# ML estimates

Rh6Yb16Ca8Sr3 [C2/m] by ML-DFT-r2SCAN => formation energy per atom -0.28 eV per atom
molybdenum(110)–monolayer α-In2Se3 (tetrahedral indium down) interface by ML-r²SCAN+rVV10 with HSE06 band edges (remark: this method failed a lab check) => n-type SBH 0.50 eV